A fitted model's guesses for real and hypothetical materials:

Q: What does ML-r2SCAN meta-GGA give for monoclinic AgGaSe<sub>2</sub> (silver gallium diselenide) (Pc)?
A: The static dielectric constant is 11.